The numbers that follow are not calculations or measurements: all are machine-learned estimates of what the specified method would give. Some random noise has been added.

For reference, the ML-estimated r²SCAN dopant segregation energy (positive if the dopant prefers the semiconductor interior to every interface site) for the a-TiZrO4/Ge(100) heterointerface hosting a substitutional selenium atom (remark: an idealized interface; a learned potential made the glass) is about -1.9 eV.
Here the interface segregation energy for a single bismuth atom replacing Si at an interface site in the HfRu (relaxed from COD 1538250)/Si(100) stack (remark: an idealized interface) is given by ML-estimated r²SCAN as -0.54 eV.
We consider a substitutional arsenic atom at the interface of Pt on Si(110) (remark: an idealized interface), for which the ML-estimated r²SCAN segregation energy (best interface site versus semiconductor bulk, negative values favour pile-up) is about -1.4 eV.
Here the segregation energy (dopant energy at the best interface site minus that inside the semiconductor) for one zinc atom in an interstitial position at the interface between PdCoO2 and Si(111) (remark: an idealized interface) is given by ML-estimated r²SCAN as about -2.1 eV.
System: zirconium at an interstitial site at an interface site in the W/Ge(111) stack (remark: an idealized interface); functional: ML-estimated r²SCAN; best-site segregation energy: -2.68 eV.
